Surrogate-model predictions

formula & theory & remark & interfacial work of separation [J/m^2] \\
\hline
F-43m InP(110) on P-4m2 AlGaAs2(001) [zincblende (100)] & ML-estimated r2SCAN+rVV10 & - & 0.76 \\
cubic TaC (100) on cubic CaTe (100) & ML-estimated r2SCAN+rVV10 & this method failed a lab check: work of separation & 0.65 \\
cubic TiW (100) [bcc (100)] on hexagonal Nb₂GaC (0001) & ML-estimated r2SCAN+rVV10 & - & 4.29 \\
hexagonal Nb₂GaC (0001) on tetragonal CoSn₂ (101) & ML-estimated r2SCAN+rVV10 & - & 3.43 \\
rhombohedral NaTmS₂ (101̄4) on PbFCl-type LaSF (001) & ML-estimated r2SCAN+rVV10 & - & 1.14 \\
orthorhombic Ca₂SnO₄ (010) on rhombohedral Cs₂O (0001) & ML-estimated r2SCAN+rVV10 & - & 0.56 \\
hexagonal WN (101̄2) on cubic YPt₃ (100) & ML-estimated r2SCAN+rVV10 & - & 5.29 \\
cubic Li₂AgSb (110) on tetragonal PbTiO₃ (100) & ML-estimated r2SCAN+rVV10 & - & 1.3 \\